Estimates for ideal, clean interfaces

Pm-3n V3Ge(100) on P42/mnm Bi2MgO6(100) was studied in ML-predicted r²SCAN+rVV10 (remark: this method failed a lab check: work of separation), where its interface separation energy equals 5.89 J/m^2.
Within ML-predicted r²SCAN+rVV10, grossite CaAl4O7(110) grown on orthorhombic BeSiN2(100) is found to have an interface separation energy of 2.17 J/m^2.
Within ML-predicted r²SCAN+rVV10, Cccm SrGa2Te4(010) on R-3m RbTbS2(0001) is found to have an interface separation energy of 0.76 J/m^2.
Within ML-predicted r²SCAN+rVV10, P63/mmc Mo2GaC(0001) on Pmmn Cu3Sn(100) is found to have an interface separation energy of 3.79 J/m^2.
face-centered cubic Rh(110) grown on orthorhombic AlTaO4(010) was studied in ML-predicted r²SCAN+rVV10 (remark: this method failed a lab check: work of separation), where its interface separation energy equals 1.45 J/m^2.
Within ML-predicted r²SCAN+rVV10, TiSi2(010) [Cmcm] grown on tetragonal CuMnAs(001) is found to have an interface separation energy of 3.15 J/m^2.
Within ML-predicted r²SCAN+rVV10, tetragonal Hf3Si2(110) grown on γ-Ni(100) is found to have an interface separation energy of 5.08 J/m^2.
Within ML-predicted r²SCAN+rVV10, cubic RbF(100) grown on orthorhombic KO(110) is found to have an interface separation energy of 0.34 J/m^2.
hexagonal PdTe(10-10) grown on orthorhombic NbB(010) was studied in ML-predicted r²SCAN+rVV10, where its interface separation energy equals 3.22 J/m^2.
Pmmn CuTe(001) on P-4m2 AlInAs2(001) [zincblende (100)] was studied in ML-predicted r²SCAN+rVV10 (remark: this method failed a lab check: work of separation), where its interface separation energy equals 0.37 J/m^2.
Within ML-predicted r²SCAN+rVV10, the TaN-terminated ε-TaN-type TaN(0001)–In(101) interface (remark: this method has passed no lab check, and failed one on pairs that react) is found to have a work of interfacial separation per unit area of 1.25 J/m^2.
D03-ordered Fe3Al(100) grown on tetragonal Hf2Si(211) was studied in ML-predicted r²SCAN+rVV10, where its interface separation energy equals 3.85 J/m^2.
face-centered cubic Pd(110) grown on rhombohedral Th3N4(0001) was studied in ML-predicted r²SCAN+rVV10 (remark: this method failed a lab check: work of separation), where its interface separation energy equals 2.22 J/m^2.
Within ML-predicted r²SCAN+rVV10, α-B6O(10-11) grown on orthorhombic SnS(100) is found to have an interface separation energy of 1.63 J/m^2.
Within ML-predicted r²SCAN+rVV10, cubic ZrN(100) grown on tetragonal NbRu(110) is found to have an interface separation energy of 3.55 J/m^2.
Within ML-predicted r²SCAN+rVV10, tetragonal Pt3Ge(101) grown on cubic ScPt3(111) is found to have an interface separation energy of 3.83 J/m^2.
Fm-3m Ag(111) on Pnma Ni3B(010) was studied in ML-predicted r²SCAN+rVV10, where its interface separation energy equals 3.15 J/m^2.
L12 Ni3Si(100) grown on rutile-type RuO2(100) was studied in ML-predicted r²SCAN+rVV10, where its interface separation energy equals 2.96 J/m^2.
hexagonal NiSb(0001) grown on rhombohedral RbSmO2(10-11) was studied in ML-predicted r²SCAN+rVV10 (remark: this method failed a lab check: work of separation), where its interface separation energy equals 1.01 J/m^2.
Im-3m Mo(110) on P-3m1 Sc2C(10-10) was studied in ML-predicted r²SCAN+rVV10, where its interface separation energy equals 2.89 J/m^2.
Within ML-predicted r²SCAN+rVV10, Pm-3m LaB6(111) on Cmcm CsCuO(110) (remark: this method failed a lab check: work of separation) is found to have an interface separation energy of 0.48 J/m^2.
Within ML-predicted r²SCAN+rVV10, rhombohedral SrZrN2(10-14) grown on cubic Li2S(110) is found to have an interface separation energy of 0.6 J/m^2.
P63/mmc InSe(0001) on F-43m GaP(110) was studied in ML-predicted r²SCAN+rVV10, where its interface separation energy equals 0.2 J/m^2.
Within ML-predicted r²SCAN+rVV10, R-3m Pt3Te4(0001) on F-43m GaAs(111)B (remark: this method failed a lab check: work of separation) is found to have an interface separation energy of 0.51 J/m^2.